tungsten(100) [Pm-3n]/Cu2HgSiTe4(001) [I-42m] interface by ML-r²SCAN+rVV10 with HSE06 band edges (remark: this method failed a lab check) => electron barrier 0.42 eV
Co2ZnF8 (P-1, No. 2) by ML-DFT (r2SCAN) => electron effective mass 33 electron masses
AgTlS (Pnma, No. 62), (102) surface plane by ML-DFT (r2SCAN) => surface energy 0.25 J/m²
Mg8ZnSnGePd (P-31m, No. 162) by ML-DFT (r2SCAN) => formation energy -0.24 eV per atom
C22H14 (P21), at 300 K by ML-DFT (r2SCAN) => isotopically pure lattice thermal conductivity 1.83 W/(m K)
a-(Sc2O3)0.368(SiO2)0.4(La2O3)0.128(Al2O3)0.104 by an ML model of a learned potential => density 3.89 g/cm³
Y2Au2Sn (P4/mbm, No. 127) by ML-DFT (r2SCAN) => plasma frequency 4.18 eV
SrSiTeO6 (P312, No. 149), evaluated at temperature T = 300 K by ML-DFT (r2SCAN) => isotopically pure lattice thermal conductivity 11.2 W/(m K)
interface of germanium with Al0.875Ga0.125As0.5Sb0.5 (substrate: Si(110)) by ML-HSE06 + spin-orbit coupling (remark: this method failed a lab check) => electron barrier from the first layer into the second -0.29 eV
film of YIn3 on O-terminated diamond(110) by ML-r²SCAN with HSE06 band edges (remark: this method failed a lab check) => electron barrier 3.83 eV
Mg2VO4 (Imma, No. 74), (110) surface plane by ML-DFT (r2SCAN) => adsorption energy of H by r2SCAN -0.13 eV
PbFe2O5 (Pnma, No. 62) by ML-DFT (r2SCAN) => shear modulus 52 GPa
Sc2TiBe3Pd3 (P21/m) by ML-DFT (r2SCAN) => shear modulus 39.8 GPa
LaPt2CuGa2 (Cmmm) by ML-DFT (r2SCAN) => formation energy -0.82 eV per atom
Gd2Os (I4/mmm, No. 139), (102) surface plane by ML-RPBE => adsorption energy of O by RPBE -2.40 eV
Sc8C4N (C2/m, No. 12), (20-1) surface plane by ML-DFT (r2SCAN) => surface energy 1.33 J/m²
a-Ge38Si13As37Te12 by ML-r²SCAN+D3 (remark: a learned potential made the glass) => estimated gap without tail states 1.23 eV
CaGeO3 (C2/c), Ho on Ca's site, in the growth that favours it most by ML-r²SCAN with HSE06 band edges (remark: further charges may be stable) => formation energy with Fermi level in mid gap -0.71 eV
Mg3N2 (magnesium nitride) (R-3c, No. 167), (10-14) surface plane, from the bulk band edges by ML-DFT (r2SCAN) => ionization energy 4.43 eV
amorphous B0.6P0.4O1.9 on 4H-SiC by ML-r²SCAN with hybrid band edges (remark: a learned potential made the glass; this method failed a lab check) => electron barrier 4.42 eV
a-La13Si12B75 by ML-DFT (r2SCAN) (remark: a learned potential made the glass) => formation energy -0.25 eV/atom
amorphous SiO2/HfO2 with a mixed-oxide dipole layer (50% Ca, 50% P) by ML-DFT (r2SCAN) (remark: a learned potential made the glass; this method failed a lab check; the HfO2 is largely crystalline) => threshold shift -0.561 V
Mn2Ta2O7 (P2/c, No. 13) by ML-DFT (r2SCAN) => shear modulus 54 GPa
Cs14SbPdSe11 (I41/amd, No. 141) by ML-r²SCAN+rVV10 => plasma frequency 0.27 eV
titanium aluminide (101)/niobium pentoxide (110) interface by ML-r²SCAN+rVV10 with HSE06 band edges => electron barrier 0.30 eV
amorphous SiO2/HfO2 with a mixed-oxide dipole layer (50% Mg, 50% Zr) by ML-DFT (r2SCAN) (remark: a learned potential made the glass; this method failed a lab check; the HfO2 is largely crystalline) => threshold shift -0.186 V
tantalum nitride (10-11) [P-62m]/silica(101) [I-42d] interface by ML-r²SCAN+rVV10 with HSE06 band edges (remark: this method failed a lab check) => electron barrier 2.93 eV
Zn4GeSiS4 (R3m, No. 160), (01-12) surface plane, from the bulk band edges by ML-r²SCAN+rVV10 => ionization energy 5.26 eV
P-62m CaAgP(0001) on P-3m1 BaMg2P2(0001) by ML-r²SCAN+rVV10 with HSE06 band edges => valence offset (film less substrate) 1.54 eV
Zr3RuZn2 (P-3m1, No. 164), (10-13) surface plane by ML-DFT (r2SCAN) => surface energy 1.84 J/m²
Ag3In/a-ZrO2 interface by ML-DFT (r2SCAN) (remark: a learned potential made the glass) => unrelaxed work of separation 0.53 J/m²
LiMnK2F8 (R-3m, No. 166) by ML-r²SCAN+U => formation energy -2.66 eV per atom